Machine-learning estimates, not calculations

Crystal	Symmetry	Case	Functional	Remark	Result
wurtzite AlN	P63mc	Ag on Al's site next to As on N's site	ML-HSE06	shallow levels aren't counted	thermodynamic charge transition level (+1/0) from the valence band 1.62 eV
wurtzite ZnO	-	first-neighbour pair formed by the Mn_i defect and one N atom in place of a host O atom	estimated HSE06	shallow levels aren't counted	ε(+2/+1) − E_V 1.29 eV
quartz-type GeO2	-	first-neighbour pair formed by a single C atom replacing O and a single Y atom replacing Ge	ML-estimated HSE06	shallow levels aren't counted	transition level above valence band (+2/+1) 2.12 eV
α-quartz SiO2	P3221	complex of Hf in place of one Si atom and K substituting for Si	ML-HSE06	shallow levels aren't counted	transition level above valence band (+1/0) 1.63 eV
monoclinic HfO2	-	substitutional Cd on the Hf sublattice next to interstitial Li	ML-estimated HSE06	shallow levels aren't counted	transition level above valence band (0/-1) 0.85 eV
α-Al2O3	-	nitrogen replacing an oxygen atom next to antimony at an aluminum site	surrogate HSE06	shallow levels aren't counted	transition level above valence band (+1/-1) 5.42 eV
hexagonal La2O3	P-3m1	Ag on La's site next to Te on O's site	ML-HSE06	shallow levels aren't counted	ε(+6/+4) above the valence band maximum 0.53 eV
bixbyite In2O3	Ia-3	complex of a Hf_In substitution and a S_O substitution	estimated HSE06	shallow levels aren't counted	transition level above valence band (+7/+5) 0.52 eV
diamond-cubic Ge	Fd-3m	Na replacing a Ge atom beside Al at a Ge site	ML-HSE06	shallow levels aren't counted	0/-2 level, VBM-referenced 0.3 eV
4H-SiC	-	interstitial H atom paired with the Nb_C substitutional defect at nearest-neighbour distance	estimated HSE06	shallow levels aren't counted	+2/0 ionization level above the VBM 1.26 eV
h-BN	-	V_B-Mn_i complex	surrogate HSE06	shallow levels aren't counted	ε(0/-1) − E_V 3.07 eV
β-Si3N4	P63/m	In_Si-Mg_Si complex	ML-estimated HSE06	shallow levels aren't counted	position of the +1/0 level above the VBM 0.16 eV
diamond cubic Si	Fd-3m	F on Si's site next to In on Si's site	ML-predicted HSE06	shallow levels aren't counted	ε(0/-1) − E_V 1.11 eV